Machine-learning estimates, not calculations

We ran ML-estimated HSE06 on a complex of Ag replacing a Si atom and Te at a Si site in diamond cubic Si and found that its binding energy when E_F lies at mid-gap is 1.68 eV. When Ge on C's site next to interstitial Be in 4H-SiC is calculated with surrogate HSE06 (remark: shallow levels aren't counted), the thermodynamic +2/0 level above the valence band is 2.07 eV. When one Mg atom in place of a host Ga atom and substitutional C on the As site on neighbouring sites in zinc-blende GaAs is calculated with surrogate HSE06, the E_B (neutral) is -0.15 eV. We ran ML-estimated HSE06 on the Sc_Ga-V_Ga complex in β-Ga2O3 and found that its energy gain upon Sc_Ga(0) + v_Ga(+1) → Sc_Ga–v_Ga(+1) is -0.49 eV. When Ge at a site normally held by Zn and an extra Li atom between lattice sites side by side in wurtzite ZnO is calculated with ML-estimated HSE06, the binding energy of the pair in charge state +3 is -0.97 eV. When Hf on Ti's site next to a vacancy of O in rutile TiO2 is calculated with ML-predicted HSE06, the binding energy with pair and constituents neutral is -0.27 eV. When the P_O-Li_i complex in monoclinic HfO2 is calculated with ML-predicted HSE06, the defect-pair binding energy for P_O(-1) + Li_i(+1) → P_O–Li_i(0) is 0.49 eV. When substitutional Nb on the Al site adjacent to the As_N substitutional defect in wurtzite AlN [P63mc] is calculated with ML-estimated HSE06, the binding energy of the complex formed via As_N(0) + Nb_Al(-1) → As_N–Nb_Al(-1) is 0.91 eV. When Sr at a Ga site beside In on the Ga site in wurtzite GaN [P63mc] is calculated with ML-predicted HSE06 (remark: shallow levels aren't counted), the distance of the +1/0 level below the conduction band is 2.93 eV. We ran surrogate r2SCAN on the Al interstitial carrying total charge +3 in ZrO2 (monoclinic) and found that its long-range migration barrier is 2.21 eV. When C_i, q = +4 in ZnSe (zinc-blende) is calculated with ML-HSE06, the hopping barrier for long-range diffusion is 1.64 eV. When interstitial vanadium (V, which isn't a vacancy) next to interstitial vanadium (V, which isn't a vacancy) in alpha-quartz SiO2 [P3221] is calculated with ML-hybrid DFT (HSE06), the binding energy of the complex (Fermi level at the valence band maximum, positive means attraction) is -1.92 eV.